A fitted model's guesses:

When Fm-3m Co2MnSi(211) on Fm-3m Co2MnSi(110) is calculated with ML-r²SCAN+rVV10 (remark: this method failed a lab check), the work of separation is 4.76 J/m².